tetragonal strontium uranium silver selenide (Sr2UAg2Se6) (space group P-4, #81), temperature: 300 / ML-DFT (r2SCAN) / mean lattice thermal conductivity with one isotope of each element at 300 K by the Boltzmann equation in r2SCAN: 0.50 W/(m K)
crystalline Mo3N/HfSiO4, with 4.5 interfacial O atoms per nm² / ML-DFT (r2SCAN) (remark: a learned potential made the glass; this method failed a lab check) / effective work function: 4.95 eV
rhombohedral silver palladium bromide (Ag3PdBr8) (space group R-3m, #166) / ML-r²SCAN+rVV10 / bulk modulus: 24.7 GPa
Al0.875Sn0.125/Si0.96875Sn0.03125 heterostructure on a (001) GaSb substrate / ML-HSE06 with spin–orbit coupling (remark: this method failed a lab check) / hole barrier from the first layer into the second: -0.15 eV
triclinic Sr2Ti4SiWO14 (space group P1, #1) / ML-r²SCANh / energy of formation: -3.16 eV per atom
monoclinic cesium silver tin selenide (Cs2Ag2SnSe4) (space group P2/c, #13) / ML-r²SCAN+rVV10 / mean electron mass: 0.31 electron masses
monoclinic CuHgZnBeInTe5 (space group C2, #5) / ML-DFT (r2SCAN) / electronic permittivity by r2SCAN: 10.0
monoclinic zinc platinum oxide (ZnPt2O3) (space group C2/m, #12) / ML-DFT (r2SCAN) / shear modulus: 53 GPa
P4/mmm NbIr(100) on P3221 SiO2(10-11), fit 3 / ML-r²SCAN+rVV10 (remark: this method failed a lab check) / work of separation: 2.78 J/m²
orthorhombic calcium scandium sulfide (CaSc2S4) (space group Pnma, #62), point defect Li_Ca / ML-DD-RSH-CAM (remark: further charges may be stable) / transition level above valence band (0/-1): 0.09 eV
rhombohedral Li2HgSiTe2S2 (space group R-3m, #166) / ML-r²SCAN+rVV10 / shear modulus: 13.0 GPa
NiP2O7 (space group R-3) / ML-hybrid DFT (HSE06) / estimated band gap: 2.19 eV